Estimates for ideal, clean interfaces

* tetragonal Pd4Se(001) on rhombohedral alumina(11-23): ML-predicted r2SCAN+rVV10 (remark: this method failed a lab check: work of separation) work of separation 1.75 J/m²